According to ML-r2SCAN+rVV10, amorphous P2O5–ZrO2 (44.9 mol% P2O5, 55.1 mol% ZrO2) (remark: a learned potential made the glass) has a Young's modulus of 67 GPa.
At the ML-r2SCAN+rVV10 level, amorphous Si78B13Ba9 oxide (remark: a learned potential made the glass) shows a Young's modulus of 53 GPa.
According to ML-r2SCAN+rVV10, amorphous In2O3–SnO2–Al2O3 (83.2 mol% In2O3, 13.1 mol% SnO2, 3.7 mol% Al2O3) (remark: a learned potential made the glass) has a Young's modulus of 111 GPa.
At the ML-r2SCAN+rVV10 level, amorphous Ge35As10Te35Se20 (at.%) (remark: a learned potential made the glass) shows a Young's modulus of 23.2 GPa.
According to ML-r2SCAN+rVV10, amorphous Ge37Te41Se22 (remark: a learned potential made the glass) has a Young's modulus of 21.8 GPa.
At the ML-r2SCAN+rVV10 level, amorphous ZrO2–La2O3 (87 mol% ZrO2, 13 mol% La2O3) (remark: a learned potential made the glass) shows a Young's modulus of 122 GPa.
According to ML-r2SCAN+rVV10, amorphous TiO2–TeO2–La2O3 (58 mol% TiO2, 38.3 mol% TeO2, 3.6 mol% La2O3) (remark: a learned potential made the glass) has a Young's modulus of 75 GPa.
According to ML-DFT-r2SCAN, amorphous Ni25Si56B19 (at.%) (remark: a learned potential made the glass; the modulus is about 15% above a fully relaxed glass's) has a Young's modulus of 118 GPa.
According to ML-r2SCAN+rVV10, amorphous Al28In17Se55 (remark: a learned potential made the glass) has a Young's modulus of 39.7 GPa.
At the ML-r2SCAN+rVV10 level, amorphous Sn39Ga28In18B15 oxide (remark: a learned potential made the glass) shows a Young's modulus of 115 GPa.
According to ML-r2SCAN+rVV10, amorphous Se46S54 (at.%) (remark: a learned potential made the glass) has a Young's modulus of 10.6 GPa.
At the ML-r2SCAN+rVV10 level, amorphous Ge19Si43S38 (remark: a learned potential made the glass) shows a Young's modulus of 50.7 GPa.
At the ML-r2SCAN+rVV10 level, amorphous Al95Si5 oxide (remark: a learned potential made the glass) shows a Young's modulus of 159 GPa.
At the ML-DFT-r2SCAN level, amorphous Mo86Sc7Ni7 (at.%) (remark: a learned potential made the glass; the modulus is about 15% above a fully relaxed glass's) shows a Young's modulus of 149 GPa.
At the ML-r2SCAN+rVV10 level, amorphous TiO2–In2O3–Al2O3 (79.5 mol% TiO2, 11.4 mol% In2O3, 9 mol% Al2O3) (remark: a learned potential made the glass) shows a Young's modulus of 126 GPa.
At the ML-r2SCAN+rVV10 level, amorphous Ga2O3–Ta2O5 (69 mol% Ga2O3, 31 mol% Ta2O5) (remark: a learned potential made the glass) shows a Young's modulus of 96 GPa.
At the ML-DFT-r2SCAN level, amorphous Ni81B16C3 (remark: a learned potential made the glass; the modulus is about 15% above a fully relaxed glass's) shows a Young's modulus of 130 GPa.
According to ML-r2SCAN+rVV10, amorphous SiO2–TeO2–La2O3 (55.3 mol% SiO2, 38.3 mol% TeO2, 6.4 mol% La2O3) (remark: a learned potential made the glass) has a Young's modulus of 55 GPa.
At the ML-r2SCAN+rVV10 level, amorphous Si40Ge37Sr23 oxide (remark: a learned potential made the glass) shows a Young's modulus of 59 GPa.
At the ML-r2SCAN+rVV10 level, amorphous TeO2–TiO2 (57 mol% TeO2, 43 mol% TiO2) (remark: a learned potential made the glass) shows a Young's modulus of 61 GPa.
At the ML-r2SCAN+rVV10 level, amorphous Lu35Nb33Ga32 oxide (remark: a learned potential made the glass) shows a Young's modulus of 97 GPa.
According to ML-DFT-r2SCAN, amorphous Ca63Ta14B23 (at.%) (remark: a learned potential made the glass; the modulus is about 15% above a fully relaxed glass's) has a Young's modulus of 25.0 GPa.
At the ML-DFT-r2SCAN level, amorphous Fe72P8Co20 (remark: a learned potential made the glass; the modulus is about 15% above a fully relaxed glass's) shows a Young's modulus of 151 GPa.
According to ML-r2SCAN+rVV10, amorphous Hf95Cr5 oxide (remark: a learned potential made the glass) has a Young's modulus of 148 GPa.
According to ML-r2SCAN+rVV10, amorphous Se80Si20 (remark: a learned potential made the glass) has a Young's modulus of 11.3 GPa.
According to ML-r2SCAN+rVV10, amorphous Hf89Zn11 oxynitride with 50% N (remark: a learned potential made the glass) has a Young's modulus of 159 GPa.
At the ML-r2SCAN+rVV10 level, amorphous ZrO2–SiO2–Al2O3 (74.6 mol% ZrO2, 17.3 mol% SiO2, 8.1 mol% Al2O3) (remark: a learned potential made the glass) shows a Young's modulus of 127 GPa.
According to ML-r2SCAN+rVV10, amorphous ZnO–Ga2O3–SnO2–SiO2 (70.8 mol% ZnO, 12.4 mol% Ga2O3, 11.2 mol% SnO2, 5.6 mol% SiO2) (remark: a learned potential made the glass) has a Young's modulus of 100 GPa.
According to ML-DFT-r2SCAN, amorphous Ir53Y15B32 (at.%) (remark: a learned potential made the glass; the modulus is about 15% above a fully relaxed glass's) has a Young's modulus of 156 GPa.
At the ML-DFT-r2SCAN level, amorphous Co85Ni9B6 (at.%) (remark: a learned potential made the glass; the modulus is about 15% above a fully relaxed glass's) shows a Young's modulus of 153 GPa.
According to ML-r2SCAN+rVV10, Si–La–B–O–N glass (25.8 at.% Si, 6.5 at.% La, 4 at.% B, 56 at.% O and 7.6 at.% N) (remark: a learned potential made the glass) has a Young's modulus of 74 GPa.
At the ML-r2SCAN+rVV10 level, amorphous SiO2–ZnO–HfO2–Al2O3 (52.4 mol% SiO2, 23 mol% ZnO, 19.9 mol% HfO2, 4.7 mol% Al2O3) (remark: a learned potential made the glass) shows a Young's modulus of 85 GPa.